At the ML-r2SCAN+U level, potassium nickel tantalum oxide (K3Ni2TaO6) (space group C2/m, monoclinic) shows a vibrational free energy (200 K) of 43 meV/atom.
At the ML-r2SCAN meta-GGA level, orthorhombic Rb2MoO4 (space group Pnma, orthorhombic) shows a vibrational free energy (200 K) of 26 meV/atom.
At the ML-r2SCAN meta-GGA level, Rb2ZnGe2O6 (space group C2221) shows a vibrational free energy (200 K) of 42 meV/atom.
At the ML-r2SCAN+rVV10 level, GeMn8Te16 (space group P-3m1, trigonal) shows a vibrational free energy (200 K) of -14 meV/atom.
According to ML-r2SCAN meta-GGA, Ba8Zr3Re3P5 (space group P-3m1) has a vibrational free energy (200 K) of -8 meV/atom.
At the ML-r2SCAN+rVV10 level, ordered Ba0.5Ca0.5Se0.5S0.5 (space group R3m, rhombohedral) shows a vibrational free energy (200 K) of 0 meV/atom.
At the ML-r2SCAN meta-GGA level, Mn6AsPtN2 (space group R3m, rhombohedral) shows a vibrational free energy (200 K) of 26 meV/atom.
According to ML-r2SCAN meta-GGA, Y8N7F (space group Fm-3m, cubic) has a vibrational free energy (200 K) of 41 meV/atom.
At the ML-r2SCAN meta-GGA level, RbLiMoO4 (space group Cc) shows a vibrational free energy (200 K) of 46 meV/atom.
At the ML-r2SCAN meta-GGA level, MgGe(BO3)2 (space group R-3, rhombohedral) shows a vibrational free energy (200 K) of 104 meV/atom.
At the ML-r2SCAN+rVV10 level, ordered Cd0.5Zn0.5S0.5Se0.5 (space group Cc, monoclinic) shows a vibrational free energy (200 K) of 3 meV/atom.
According to ML-r2SCAN meta-GGA, Mn2ZnCuPb4S8 (space group P-6m2, hexagonal) has a vibrational free energy (200 K) of -3 meV/atom.
At the ML-r2SCAN meta-GGA level, strontium magnesium beryllium oxide (SrMg8BeO10) (space group C2/m, monoclinic) shows a vibrational free energy (200 K) of 66 meV/atom.
According to ML-r2SCAN meta-GGA, La2CuAsS5 (space group Cmc21) has a vibrational free energy (200 K) of 8 meV/atom.
At the ML-r2SCAN meta-GGA level, nickel tin sulfide (Ni3Sn2S2) (space group R-3m, rhombohedral) shows a vibrational free energy (200 K) of 8 meV/atom.
According to ML-r2SCAN meta-GGA, SrSi2O5 (space group C2/c, monoclinic) has a vibrational free energy (200 K) of 83 meV/atom.
According to ML-r2SCAN meta-GGA, Ba7Li8Al6Mo2Cl2O31 (space group P-43n) has a vibrational free energy (200 K) of 60 meV/atom.
According to ML-r2SCAN meta-GGA, rubidium molybdenum oxide (Rb2Mo2O7) (space group P-1, triclinic) has a vibrational free energy (200 K) of 43 meV/atom.
At the ML-r2SCAN+rVV10 level, BiTeBr (space group P63mc, hexagonal) shows a vibrational free energy (200 K) of -29 meV/atom.
At the ML-r2SCAN meta-GGA level, SrTh2B2O8 (space group R-3m, rhombohedral) shows a vibrational free energy (200 K) of 71 meV/atom.
At the ML-r2SCAN meta-GGA level, Rb2WO4 (space group Pnma) shows a vibrational free energy (200 K) of 24 meV/atom.
According to ML-r2SCAN+rVV10, barium silver antimonide (Ba2AgSb) (space group Fm-3m, cubic) has a vibrational free energy (200 K) of -39 meV/atom.
According to ML-r2SCAN meta-GGA, BaTeO4 (space group Aem2, orthorhombic) has a vibrational free energy (200 K) of 49 meV/atom.
At the ML-r2SCAN meta-GGA level, SbGaF6 (space group R-3) shows a vibrational free energy (200 K) of 29 meV/atom.